tetragonal Bi₃SCl₇ in P4₂/mnm / ML-r2SCAN+rVV10 shifted to the HSE06 gap / predicted E_onset − Eg 0.342 eV
triclinic C₂₈H₁₆Cu₂F₈As₂O₁₀ in P1̄ / ML-r2SCAN+rVV10 shifted to the HSE06 gap / predicted E_onset − Eg 0.072 eV
rhombohedral Bi₂LaRb₃S₆ in R3 / ML-r2SCAN+rVV10 shifted to the HSE06 gap / predicted E_onset − Eg 0.247 eV
ZnCr2ZrO6 in R3 / ML-r2SCAN+U shifted to the HSE06 gap / predicted E_onset − Eg 0.122 eV
Nb2Mo2O11 in P21212 / ML-r2SCAN shifted to the HSE06 gap / predicted E_onset − Eg 0.439 eV
KLiPbCl6 in P312 / ML-r2SCAN+rVV10 shifted to the HSE06 gap / predicted E_onset − Eg 0.104 eV
triclinic MnLaSrS₄ in P1̄ / ML-r2SCAN shifted to the HSE06 gap / predicted E_onset − Eg 0.091 eV
trigonal ordered Mg₀.₂Zn₀.₈Te in P3m1 / ML-r2SCAN shifted to the HSE06 gap / predicted E_onset − Eg 0.092 eV
monoclinic Zn₂CaTeO₆ in C2/c / ML-r2SCAN shifted to the HSE06 gap / predicted E_onset − Eg 0.250 eV
triclinic SnNa₂SCl₂ in P1̄ / ML-r2SCAN+rVV10 shifted to the HSE06 gap / predicted E_onset − Eg 0.200 eV
orthorhombic MgRb₂O₂ in Ibam / ML-r2SCAN shifted to the HSE06 gap / predicted E_onset − Eg 0.368 eV
orthorhombic thulia (Tm₂O₃) in Pbcn / ML-r2SCAN shifted to the HSE06 gap (remark: 4f levels left out) / predicted E_onset − Eg 0.170 eV
orthorhombic AuLa₃O₆ in Cmc2₁ / ML-r2SCAN shifted to the HSE06 gap / predicted E_onset − Eg 0.191 eV
CoMn2(PO4)3 in R-3 / ML-r2SCAN+U shifted to the HSE06 gap / predicted E_onset − Eg 0.110 eV
LiBaCuSnS4 in I-4 / ML-r2SCAN shifted to the HSE06 gap + spin-orbit coupling / predicted E_onset − Eg 0.107 eV
rhombohedral TlCsCl₆ in R3m / ML-r2SCAN+U+rVV10 shifted to the HSE06 gap / predicted E_onset − Eg 0.196 eV
K2Cr2(SeO3)3F2 in Cm / ML-r2SCAN shifted to the HSE06 gap + spin-orbit coupling / predicted E_onset − Eg 0.183 eV
monoclinic HfAg₂I₂Cl₄ in P2/c / ML-r2SCAN+rVV10 shifted to the HSE06 gap / predicted E_onset − Eg 0.192 eV
orthorhombic ZnHg₂Te₂S in Cmc2₁ / ML-r2SCAN+rVV10 shifted to the HSE06 gap / predicted E_onset − Eg 0.085 eV
orthorhombic InCsK₂Sb₂ in Ibam / ML-r2SCAN+rVV10 shifted to the HSE06 gap / predicted E_onset − Eg 0.204 eV
triclinic Ag₃Sm₅GeS₁₁ in P1 / ML-r2SCAN shifted to the HSE06 gap (remark: 4f levels left out) / predicted E_onset − Eg 0.366 eV
orthorhombic Cd₄Zn₃Mg₉Se₁₂S₄ in Pmn2₁ / ML-r2SCAN shifted to the HSE06 gap + spin-orbit coupling / predicted E_onset − Eg 0.098 eV
C12H12CrNO3Mo in P21 / ML-r2SCAN+rVV10 shifted to the HSE06 gap / predicted E_onset − Eg 0.022 eV
orthorhombic SrCaSi in Pnma / ML-r2SCAN shifted to the HSE06 gap / predicted E_onset − Eg 0.083 eV
Sr2NpVO6 in P21/c / ML-r2SCAN+U shifted to the HSE06 gap / predicted E_onset − Eg 0.165 eV
triclinic HfSr₂P₃ in P1̄ / ML-r2SCAN shifted to the HSE06 gap / predicted E_onset − Eg 0.250 eV
monoclinic GaCuNdSrO₅ in Cm / ML-r2SCAN shifted to the HSE06 gap (remark: 4f levels left out) / predicted E_onset − Eg 0.574 eV
monoclinic Ag₄ZrTh₂Rb₂P₄N₂ in P2₁/c / ML-r2SCAN+rVV10 shifted to the HSE06 gap / predicted E_onset − Eg 0.378 eV
ZnMnSnO4 in Imma / ML-r2SCAN+U shifted to the HSE06 gap / predicted E_onset − Eg 1.233 eV
hexagonal AgY₃SiSe₇ in P6₃ / ML-r2SCAN+rVV10 shifted to the HSE06 gap / predicted E_onset − Eg 0.472 eV
orthorhombic PtRb₂S₂ in Immm / ML-r2SCAN shifted to the HSE06 gap / predicted E_onset − Eg 0.767 eV
orthorhombic BaLi₂RbCl₅ in Immm / ML-r2SCAN+rVV10 shifted to the HSE06 gap / predicted E_onset − Eg 0.407 eV